compound, theory, remark, electron barrier [eV]
PdCu3/ZnTe(001) Schottky junction, ML-r²SCAN with HSE06 band edges, this method failed a lab check, 1.24
TiGa3/CdZnTe2(110) Schottky junction, ML-r²SCAN with HSE06 band edges, this method failed a lab check, 0.60
ZrNi/N-terminated diamond(111) Schottky junction, ML-r²SCAN with HSE06 band edges, this method failed a lab check, 1.72
Bi on GaN(000-1), ML-r²SCAN with HSE06 band edges, this method failed a lab check, 1.64
ZrOs on AlGaAs2(001), ML-r²SCAN with HSE06 band edges, this method failed a lab check, 0.75
TiRu/Ge(110) Schottky junction, ML-r²SCAN with HSE06 band edges, this method failed a lab check, 0.48
"ZrAs/Si(110) Schottky junction, with Sn segregated at the interface", ML-r²SCAN with HSE06 band edges, this method failed a lab check, 0.36
CuS2/Cd2SeTe(001) Schottky junction, ML-r²SCAN with HSE06 band edges, this method failed a lab check, 0.29
ScSn2/Si(111) Schottky junction, ML-r²SCAN with HSE06 band edges, this method failed a lab check, 0.22
"ZrNi3/Si(001) Schottky junction, with Sc segregated at the interface", ML-r²SCAN with HSE06 band edges, this method failed a lab check, 0.34
MoNi4/GaP(001) Schottky junction, ML-r²SCAN with HSE06 band edges, this method failed a lab check, 1.28
WRh3/4H-SiC(0001) Schottky junction, ML-r²SCAN with HSE06 band edges, this method failed a lab check, 1.83